Estimates for ideal, clean interfaces

At the ML-predicted r2SCAN+rVV10 level, a Hf (0001)/anatase-type TiO₂ (101) stack (remark: this method failed a lab check: a work of adhesion's change between two substrates) shows a work of separation of 2.67 J/m^2.
At the ML-predicted r2SCAN+rVV10 level, Fm-3m Co2FeAl(100) on Fm-3m Pt(111) shows a work of separation of 4.86 J/m^2.
According to ML-predicted r2SCAN+rVV10, a film of C15 ZrW₂ (111) on rhombohedral TlBiTe₂ (0001) (remark: this method failed a lab check: work of separation) has a work of separation of 2.13 J/m^2.
According to ML-predicted r2SCAN+rVV10, a film of cubic TaN (100) on orthorhombic Rb₂PtS₂ (011) (remark: this method failed a lab check: work of separation) has a work of separation of 0.68 J/m^2.
According to ML-predicted r2SCAN+rVV10, a film of cubic ZrB₁₂ (110) on fcc Cu (100) has a work of separation of 3.7 J/m^2.
According to ML-predicted r2SCAN+rVV10, a film of cubic Ar (110) on tetragonal CuGaS₂ (110) has a work of separation of 0.15 J/m^2.
At the ML-predicted r2SCAN+rVV10 level, Fm-3m NdTe(100) on Fd-3m Ti2C(100) shows a work of separation of 1.64 J/m^2.
According to ML-predicted r2SCAN+rVV10, R-3m HgIn(10-14) on R-3m Ba3Nb2O8(01-15) (remark: this method failed a lab check: work of separation) has a work of separation of 0.59 J/m^2.
At the ML-predicted r2SCAN+rVV10 level, a film of tetragonal WSi₂ (001) on cubic MgS (100) (remark: this method failed a lab check: work of separation) shows a work of separation of 0.68 J/m^2.
According to ML-predicted r2SCAN+rVV10, a film of cubic ThN (100) on orthorhombic SrHfO₃ (010) (remark: this method failed a lab check: work of separation) has a work of separation of 1.62 J/m^2.
At the ML-predicted r2SCAN+rVV10 level, a film of tetragonal ZnSiAs₂ (110) on tetragonal InGaSb₂ (100) [zincblende (110)] shows a work of separation of 0.74 J/m^2.
According to ML-predicted r2SCAN+rVV10, a Rh (111)/ZrSi (210) stack (remark: this method has passed no lab check, and failed one on pairs that react) has a work of separation of 4.38 J/m^2.
At the ML-predicted r2SCAN+rVV10 level, a film of trigonal La₂O₂S (0001) on cubic CaS (100) shows a work of separation of 0.56 J/m^2.
According to ML-predicted r2SCAN+rVV10, a film of orthorhombic Sb₂S₃ (100) on α-SrTa₂O₆ (001) has a work of separation of 0.63 J/m^2.
According to ML-predicted r2SCAN+rVV10, a film of C40 NbGe₂ (0001) on tetragonal Pd₄S (100) has a work of separation of 3.68 J/m^2.
According to ML-predicted r2SCAN+rVV10, a Ni (001)/PtSi (111) stack (remark: this method has passed no lab check, and failed one on pairs that react) has a work of separation of 3.75 J/m^2.